Estimates from a network trained on simulations for real and hypothetical materials (not first-principles results).

## BaZr4Te8 (R-3m)
ML-r2SCAN+rVV10 results
elastic stiffness constant C13: 12 GPa

## Ce2Te3 (Pnma)
ML-r2SCAN results
elastic stiffness constant C13: 34 GPa

## Pr8Pu2Ni2Ge5As5 (P3m1)
ML-r2SCAN results
elastic stiffness constant C13: 48 GPa

## FrKPr2Cd2Se6 (C2/m)
ML-r2SCAN+rVV10 results
elastic stiffness constant C13: 19 GPa